Q: What does ML-r2SCAN give for Ca3Al2Au9 (Immm)?
A: The rms electron group velocity at EF is 7.01 ×10⁵ m/s.

Q: What does ML-r2SCAN give for La14Y8Cu7 (P6322)?
A: The rms electron group velocity at EF is 1.65 ×10⁵ m/s.

Q: What does ML-r2SCAN give for Hf3Zr2Ni2 (C2/m)?
A: The rms electron group velocity at EF is 2.44 ×10⁵ m/s.

Q: What does ML-r2SCAN give for Pd3Pb2Mn2 (Pmmn)?
A: The rms electron group velocity at EF is 5.67 ×10⁵ m/s.

Q: What does ML-r2SCAN give for ZrPtMo4 (Pc)?
A: The rms electron group velocity at EF is 3.75 ×10⁵ m/s.

Q: What does ML-r2SCAN give for Li3Al7Zn4Ir2 (Immm, No. 71)?
A: The rms electron group velocity at EF is 7.10 ×10⁵ m/s.

Q: What does ML-r2SCAN give for Ti12Ir3Sb (Fm-3, No. 202)?
A: The rms electron group velocity at EF is 1.35 ×10⁵ m/s.

Task: estimate the ML-r²SCAN+rVV10 result for BaCaNiGe (R3m, No. 160).
Answer: rms electron group velocity at EF 3.39 ×10⁵ m/s

Task: estimate the ML-r²SCAN+rVV10 result for LaYb3Sm3YS12 (P21/m).
Answer: rms electron group velocity at EF 0.767 ×10⁵ m/s

Q: What does ML-r2SCAN give for MgCaCu10 (Pmmm, No. 47)?
A: The rms electron group velocity at EF is 7.67 ×10⁵ m/s.

Q: What does ML-r2SCAN give for Ba2Y2CrIr (C2/m, No. 12)?
A: The rms electron group velocity at EF is 2.52 ×10⁵ m/s.

Q: What does ML-r2SCAN give for LaMnAl7Ir (P3m1, No. 156)?
A: The rms electron group velocity at EF is 3.91 ×10⁵ m/s.

Q: What does ML-r2SCAN give for Ni2Fe2CP2 (C2/m, No. 12)?
A: The rms electron group velocity at EF is 2.48 ×10⁵ m/s.

Q: What does ML-r2SCAN give for Cr4ZnC2Se (P-6m2, No. 187)?
A: The rms electron group velocity at EF is 2.06 ×10⁵ m/s.

Task: estimate the ML-r2SCAN result for Ba2Pr2Al3SnGe6 (R3m, No. 160).
Answer: rms electron group velocity at EF 5.10 ×10⁵ m/s

Task: estimate the ML-r2SCAN result for Hf4Co3Ir (R-3m).
Answer: rms electron group velocity at EF 4.57 ×10⁵ m/s

Task: estimate the ML-r2SCAN result for Hf6Zn2In5Fe6Au10 (Pc, No. 7).
Answer: rms electron group velocity at EF 3.11 ×10⁵ m/s

Q: What does ML-r2SCAN give for Ba3SrLa8 (P3m1, No. 156)?
A: The rms electron group velocity at EF is 2.10 ×10⁵ m/s.

Task: estimate the ML-r2SCAN result for Sc11GaCN3 (Fmm2, No. 42).
Answer: rms electron group velocity at EF 1.79 ×10⁵ m/s

Task: estimate the ML-r2SCAN result for MgScTa12Ge2 (P3m1, No. 156).
Answer: rms electron group velocity at EF 2.32 ×10⁵ m/s

Task: estimate the ML-r2SCAN result for Mg2Ag3Ga8 (C2/m, No. 12).
Answer: rms electron group velocity at EF 8.3 ×10⁵ m/s

Task: estimate the ML-r2SCAN result for HfO2As2 (P4/mbm, No. 127).
Answer: rms electron group velocity at EF 6.81 ×10⁵ m/s

Q: What does ML-r2SCAN give for Ca6Zn2Ga3Rh4 (Fmmm, No. 69)?
A: The rms electron group velocity at EF is 4.05 ×10⁵ m/s.

Task: estimate the ML-r2SCAN result for Nb3Mo2Ge3C (P63/mcm, No. 193).
Answer: rms electron group velocity at EF 3.09 ×10⁵ m/s

Q: What does ML-r2SCAN give for P4AgB3 (Pmm2)?
A: The rms electron group velocity at EF is 4.95 ×10⁵ m/s.

Task: estimate the ML-r2SCAN result for ZrSn (P6/mmm, No. 191).
Answer: rms electron group velocity at EF 4.75 ×10⁵ m/s

Q: What does ML-r2SCAN give for ThFeSi (I41md)?
A: The rms electron group velocity at EF is 1.99 ×10⁵ m/s.

Task: estimate the ML-r2SCAN result for Mo4Sn3Sb (Pm, No. 6).
Answer: rms electron group velocity at EF 2.91 ×10⁵ m/s

Q: What does ML-r2SCAN give for Sc2Co3Si5 (Ibam, No. 72)?
A: The rms electron group velocity at EF is 2.99 ×10⁵ m/s.

Task: estimate the ML-r2SCAN result for MgCoRhP (P-1).
Answer: rms electron group velocity at EF 3.41 ×10⁵ m/s

Q: What does ML-r²SCAN+rVV10 give for Ta2PtTe6 (C2/m)?
A: The rms electron group velocity at EF is 4.15 ×10⁵ m/s.

Q: What does ML-r2SCAN give for LaPdGa3 (I4mm, No. 107)?
A: The rms electron group velocity at EF is 6.63 ×10⁵ m/s.